Cs2NaAs3O9 (R3, No. 146) (evaluated at temperature T = 300 K) was studied in ML-r2SCAN, where its percent of heat-carrying phonon scattering due to four-phonon processes equals 21.2.

Within ML-r2SCAN+U, WAs2O7 (C2, No. 5) (evaluated at temperature T = 300 K) is found to have a percent of heat-carrying phonon scattering due to four-phonon processes of 23.7.